ML estimates for possibly hypothetical materials:

When monoclinic Ni1 O12 Sc2 Si4 in Pc is calculated with ML-DFT (r2SCAN), the bulk modulus is 126 GPa.

When orthorhombic Hf1 O6 Sn1 Th1 in Pna21 is calculated with ML-DFT (r2SCAN), the bulk modulus is 185 GPa.

We ran ML-r²SCAN+D4 on tetragonal Ge1 Mg2 Pt4 in P4/mmm and found that its bulk modulus is 166 GPa.

We ran ML-DFT (r2SCAN) on monoclinic Al2 Co1 Fe1 Hf2 S8 in P21/c and found that its bulk modulus is 81 GPa.